Machine-learning estimates, not calculations

At the ML-predicted HSE06 level, the Ga-C pair (Ga_P–C_P) in zinc-blende InP shows an E_bind (positive means attraction) for (C_P–Ga_P)^{3+} formed from C_P^{-} + Ga_P^{4+} of 1.45 eV.
According to ML-estimated HSE06, Ga on N's site next to Y on Ga's site in wurtzite GaN (space group P63mc) has an E_bind (positive means attraction) for (Ga_N–Y_Ga)^{5+} formed from Ga_N^{4+} + Y_Ga^{0} + h⁺ of 0.8 eV.
At the ML-predicted HSE06 level, the H-Cl pair (H_i–Cl_Si) in 4H-SiC shows an E_bind (positive means attraction) for E_F at the VBM of -0.59 eV.
At the surrogate HSE06 level, the Nb-Ga pair (Nb_W–Ga_W) in 2H-WSe2 shows an E_bind (positive means attraction) for neutral defects of 0.51 eV.
According to ML-HSE06, In on Zn's site next to interstitial Cu in wurtzite ZnO (space group P63mc) (remark: shallow levels aren't counted) has a transition level ε(2+/3+) measured from the VBM of 0.32 eV.
According to surrogate HSE06, the Sr-Si pair (Sr_Zr–Si_O) in monoclinic ZrO2 has an E_bind (positive means attraction) for E_F at the CBM of -0.84 eV.
According to surrogate HSE06, the Li-Li pair (Li_i–Li_i) in alpha-quartz SiO2 (remark: shallow levels aren't counted) has a transition level ε(0/2+) measured from the VBM of 4.97 eV.
According to estimated HSE06, the Si-Al pair (Si_O–Al_La) in A-type La2O3 has an E_bind (positive means attraction) for (Al_La–Si_O)^{6+} formed from Al_La^{0} + Si_O^{6+} of 1.89 eV.
According to ML-predicted HSE06, Ca on Ga's site next to La on Ga's site in beta-Ga2O3 (space group C2/m) (remark: shallow levels aren't counted) has a transition level ε(-/0) measured down from the CBM of 3.15 eV.
At the surrogate HSE06 level, C on Si's site next to interstitial vanadium (V, which isn't a vacancy) in diamond cubic Si (space group Fd-3m) shows an E_bind (positive means attraction) for E_F at the VBM of -0.03 eV.
At the ML-HSE06 level, the Ti-Ag pair (Ti_Ge–Ag_Ge) in hexagonal GeO2 shows an E_bind (positive means attraction) for (Ag_Ge–Ti_Ge)^{0} formed from Ag_Ge^{0} + Ti_Ge^{0} of 0.59 eV.
According to estimated HSE06, N on As's site next to interstitial As in zinc-blende AlAs (space group F-43m) has an E_bind (positive means attraction) for E_F at midgap of 1.02 eV.
At the estimated HSE06 level, Ba on Sn's site next to Nb on Sn's site in rutile SnO2 (space group P42/mnm) (remark: shallow levels aren't counted) shows a transition level ε(0/+) measured from the VBM of 0.69 eV.
At the ML-HSE06 level, the F-Sn pair (F_i–Sn_Mg) in rock-salt MgO shows an E_bind (positive means attraction) for (Sn_Mg–F_i)^{2+} formed from Sn_Mg^{2+} + F_i^{0} of -0.01 eV.
At the ML-estimated HSE06 level, the Cr-Si pair (Cr_i–Si_Be) in wurtzite BeO (space group No. 186) shows an E_bind (positive means attraction) for (Si_Be–Cr_i)^{0} formed from Si_Be^{0} + Cr_i^{0} of 2.01 eV.
At the estimated HSE06 level, the Sc-As pair (Sc_Zn–As_Se) in zinc-blende ZnSe (remark: shallow levels aren't counted) shows a transition level ε(0/+) measured from the VBM of 0.09 eV.
According to estimated HSE06, Ba at the B position next to Zn at the B position in cubic boron nitride (remark: shallow levels aren't counted) has a transition level ε(-/0) measured from the VBM of 2.12 eV.
At the estimated HSE06 level, a defect pair of vanadium at an interstitial site and an O-site vacancy in monoclinic HfO2 shows an E_bind (positive means attraction) for neutral defects of 1.31 eV.
According to ML-estimated HSE06, C on O's site next to interstitial Cu in HfZrO4 (space group Pc) (an ordered alloy) has an E_bind (positive means attraction) for E_F at midgap of 0.31 eV.
At the ML-HSE06 level, Be on Zn's site next to Ta on Ga's site in InGaZnO4 (space group P2/m) (an ordered alloy) shows an E_bind (positive means attraction) for E_F at the CBM of 0.21 eV.
At the ML-r2SCAN level, interstitial As diffusion in tetragonal TiSrO3 (q = +5) shows a migration barrier of 1.81 eV.
At the surrogate HSE06 level, Zn on Al's site next to Zn on Al's site in wurtzite AlN (space group P63mc) shows an E_bind (positive means attraction) for (Zn_Al–Zn_Al)^{-} formed from Zn_Al^{-} + Zn_Al^{0} of 0.26 eV.
At the ML-HSE06 level, the vacancy-As pair (V_Si–As_Ge) in zinc-blende SiGe (an ordered alloy) shows an E_bind (positive means attraction) for (As_Ge–V_Si)^{2-} formed from As_Ge^{+} + V_Si^{3-} of 1.64 eV.
At the estimated HSE06 level, the Sr-C pair (Sr_Si–C_Si) in β-Si3N4 shows an E_bind (positive means attraction) for (C_Si–Sr_Si)^{2-} formed from C_Si^{0} + Sr_Si^{2-} of 1.38 eV.